Machine-learning estimates, not calculations

Pm-3m NdCd(100) on I-4 Zr3Te(110) by estimated r2SCAN+rVV10 => separation work 2.8 J/m^2
Pu2C3-type Y2C3(110)/cubic VFeSb(110) by estimated r2SCAN+rVV10 (remark: this method failed a lab check: work of separation) => separation work 2.84 J/m^2
R-3m KLaO2(10-14) on I41/a SrWO4(112) by estimated r2SCAN+rVV10 => separation work 0.86 J/m^2
Cmcm Fe3Al2Si4(001) on Cmcm NaAlF4(010) by estimated r2SCAN+rVV10 (remark: this method failed a lab check: work of separation) => separation work 0.43 J/m^2